Estimates, from a fitted model

- Ca2CuP2O3.2Se4.8: ML-estimated band gap ~ 1.8 eV

Right, the ML-estimated lattice parameter c of trigonal NiPd₂ (P3̄m1) is 0.979 nm.